Values estimated by a neural network for materials that may not exist

Calculations on the junction between Al0.875In0.125P and Cd0.75Mg0.25S0.6875Se0.3125, (001) orientation, at the in-plane lattice constant of InP with ML-HSE06 + SOC (remark: this method failed a lab check) yield an electron barrier from the first layer into the second of -0.23 eV.
Calculations on an isolated Si solute atom in alpha-W with ML-r2SCAN meta-GGA yield a heat of solution from its element of 0.53 eV.
Calculations on the Sr impurity in HCP Co at T = 900 K with ML-r2SCAN meta-GGA yield a free energy of segregation to grain boundaries of -1.83 eV.
Calculations on a GaN channel with an a-Hf0.9Mg0.1O1.9 dielectric with ML-r²SCAN with hybrid band edges (remark: a learned potential made the glass; this method failed a lab check) yield an electron barrier of 1.90 eV.
With ML-r2SCAN meta-GGA, we obtain for the vanadium nickel germanide VNi6Ge [#123] a plasma frequency of 2.50 eV.
With ML-r²SCAN+U, we obtain for the beryllium aluminum vanadium oxide Be3AlV2O8 [#11] (temperature: 300 K) an isotopically pure lattice thermal conductivity of 25.5 W/(m K).
With ML-r²SCAN with HSE06 band edges, we obtain for Al on Ge's site in ZnGeAsP [Cc] (remark: further charges may be stable) a transition level above valence band (0/-1) of 0.01 eV.
Calculations on a neutral Co vacancy in Co8As7P [F-43m] (Co-rich) with ML-r2SCAN meta-GGA yield a formation energy of 0.41 eV.